| Compound | Space group | Case | Method | Remark | Result |
|---|---|---|---|---|---|
| non-crystalline Si0.52Ca0.28La0.2O0.84N0.52 | - | - | ML-r2SCAN with HSE06's shift | a learned potential made the glass; this method failed a lab check | predicted Tauc gap energy E_T 4.44 eV |
| Ag3ScY4 | Pmmm | Ag–Sc exchange defect, charge: 0 | ML-r2SCAN | - | swap energy ΔE_swap for two nearby atoms 0.33 eV |
| CCrV2 | R-3m | - | ML-r2SCAN | - | B_0 183 GPa |
| AlLu3O6 | Cmc2_1 | F_O | ML-r2SCAN with HSE06 band edges | further charges may be stable | (+/0) donor level above the valence band 5.25 eV |